At the ML-r2SCAN+rVV10 level, an Ag (001) coating on CuAl2-type Mo2B (101) (remark: this method failed a lab check) shows a metal–substrate work of adhesion Wa (not exceeding 2σ_metal) of 2.65 J m-2.